interface between a-Tm0.5Zn0.5O0.91N0.23 and GaN by ML-r2SCAN with hybrid band edges (remark: a learned potential made the glass; this method failed a lab check; 4f levels left out) → electron barrier 0.26 eV
RuZrO4 (P2/m), Zr vacancy (VZr) by ML-r2SCAN with HSE06 band edges (remark: further charges may be stable) → transition level above valence band (+1/0) 0.65 eV
Bi(0001) on Ta2O5(110) (B-type pentoxide structure) by ML-r2SCAN+rVV10 with HSE06 band edges → electron barrier 2.15 eV
Mg3P8Te3 (P2_1/m), temperature: 300 by ML-r2SCAN → mean lattice thermal conductivity with one isotope of each element at 300 K by the Boltzmann equation in r2SCAN 3.8 W/(m K)